In place of calculations or measurements, all entries below give a machine-learned model's estimate of what the named method would yield. Some random noise has been added.

The ML-r2SCAN result for the segregation energy (energy change on moving the dopant from inside the semiconductor to its most stable interface site) of Ni3Si on SiGe(001) with C at a site normally held by Si at the interface (remark: an idealized interface) is -0.4 eV.
Evaluating the work of separation after relaxation for Ru(0001) on V-ended aluminium diboride-type VB2(0001) with 0.56 ML of N trapped beneath the film (remark: not checked against measurements) with ML-r2SCAN gives 2.9 J/m2.
ML-HSE06 puts the pair binding energy for the centre in monoclinic HfO2 resulting from the capture of the O interstitial by the O monovacancy (remark: all defects neutral) at 7.7 eV.
With exchange and correlation described by ML-HSE06, the interstitial detachment energy (cost of moving the added interstitial far from the cluster, all species neutral) for a cluster of one Sn substituted next to a vacancy in Si with the S interstitial attached is 4.27 eV.
The ML-HSE06 neutral-pair binding energy (positive when the pair is more stable than its separate neutral parts) for a substitutional N atom and Ge on a host lattice site on neighbouring sites in Si (Fd-3m) is 0.4 eV.
Next is Na at an interstitial site added to the CV complex in Si (remark: all defects neutral), where ML-HSE06 puts the stepwise interstitial binding energy at 3.4 eV.
[ML-r2SCAN] The segregation energy (minimum dopant energy over interface sites minus its energy within the semiconductor) for the GdSi (FeB type)/Si(110) interface with the W_i defect (remark: an idealized interface) is about -4.3 eV.
Next is the Sb(0001)-on-Ta2O5(100) (B-type pentoxide structure) interface carrying a sheet density of 4.7e14 C atoms per cm² (remark: this method failed a lab check: a work of adhesion's change between two substrates), where ML-r2SCAN+rVV10 puts the relaxed work of separation (cost per unit area of detaching the film, with the impurity on the more favourable face) at 0.5 J/m2.
Method: ML-r2SCAN; property: segregation energy per atom (most stable interface position minus a position inside the semiconductor); structure: an interstitial Ta atom where VIr3 (relaxed from COD 1538096) meets Si(111) (remark: an idealized interface); value: -2.58 eV.
We consider a defect pair in GaSb (F-43m) with interstitial Ti next to interstitial Cr, for which the ML-HSE06 neutral binding energy (referenced to the two isolated neutral defects, positive if pairing is favoured) is 2.14 eV.
Evaluating the energy of segregation (dopant at the optimal interface site minus dopant in the semiconductor) for an interface between PtGe and Si(001) containing an interstitial Au atom (remark: an idealized interface) with ML-r2SCAN gives -1.86 eV.
As for a layer of Cu(111) on a substrate of TaN-ended TaN(11-21) (ε-TaN structure) with 5.7e14 atoms/cm² of F sandwiched between them (remark: not checked against measurements), the separation energy per unit area (after relaxation, impurity kept on the side that minimizes the energy) with ML-r2SCAN comes out at about 0.1 J/m².
For the dopant segregation energy (positive if the dopant prefers the semiconductor interior to every interface site) of the NbSi2/SiGe(001) interface with the Mn_i defect (remark: an idealized interface), ML-r2SCAN yields -3.45 eV.
